Calculated results with some random noise added

According to approximate HSE06, As on Si's site next to C on Si's site in 4H-SiC (P63mc) (remark: at or just beyond a band edge in HSE06) has a (-1/+1) CTL above the VBM of 3.17 eV.
At the approximate HSE06 level, a complex of an Al monovacancy and a F atom occupying an O lattice site in rhombohedral LaAlO₃ (remark: the host may rearrange around F_O–v_Al(+2); the host may rearrange around F_O–v_Al(+1)) shows a (+1/+2) CTL above the VBM of 0.65 eV.
According to approximate HSE06, a complex of a Ta atom occupying a Zr lattice site and a Ge atom occupying a Zr lattice site in baddeleyite (ZrO₂) has a (-1/+1) CTL above the VBM of 3.76 eV.
According to approximate HSE06, a complex of a Hf atom occupying an Al lattice site and a Ge atom occupying an Al lattice site in alpha-Al₂O₃ (R3̄c) has a (-2/-1) CTL above the VBM of 6.68 eV.
According to approximate HSE06, Au on Si's site next to B on Si's site in diamond cubic Si (Fd-3m) (remark: at or just beyond a band edge in HSE06) has a (+1/+2) CTL above the VBM of -0.03 eV.
At the approximate HSE06 level, a complex of an Y atom occupying a Hf lattice site and a Si atom occupying a Hf lattice site in ferroelectric orthorhombic HfO₂ (remark: the host may rearrange around Si_Hf–Y_Hf(+1)) shows a (0/+1) CTL above the VBM of 0.85 eV.
At the approximate HSE06 level, a complex of a Ca atom occupying an Al lattice site and a Ca atom occupying an Al lattice site in w-AlN shows a (0/+1) CTL above the VBM of 0.66 eV.
At the approximate HSE06 level, a vacancy of Mg next to a vacancy of Mg in MgO (Fm-3m) (remark: v_Mg–v_Mg(-4) may not be converged) shows a (-4/-3) CTL above the VBM of 2.65 eV.
According to approximate HSE06, a complex of a N atom occupying an O lattice site and a N atom occupying an O lattice site in tetragonal rutile SnO₂ has a (0/+2) CTL above the VBM of 2.24 eV.
According to approximate HSE06, Al on Zr's site next to Ta on Hf's site in HfZrO4 (Pc) (an ordered alloy) (remark: some electrons of Al_Zr–Ta_Hf(-3) may be the host's own; some electrons of Al_Zr–Ta_Hf(-4) may be the host's own) has a (-4/-3) CTL above the VBM of 5.22 eV.
At the approximate HSE06 level, a complex of a B monovacancy and a C atom occupying an As lattice site in cubic BAs shows a (-2/-1) CTL above the VBM of 1.46 eV.